- monoclinic InNbO4(11-1) with a cubic VN(100) overlayer: ML-r2SCAN+rVV10 with HSE06 band edges (remark: this method failed a lab check) electron barrier height 1.05 eV
- film of Cd3Mn on a-HfO2: ML-r²SCAN (remark: a learned potential made the glass) work of separation W_sep without relaxation 0.62 J/m²
- V6C3N (R3, No. 146), (11-23)-oriented surface: ML-RPBE CH3 adsorption energy using the revised PBE functional of Hammer, Hansen and Nørskov -0.06 eV
- Au2Ca8N3 (C2/m, No. 12): ML-r²SCAN shear modulus G 18.9 GPa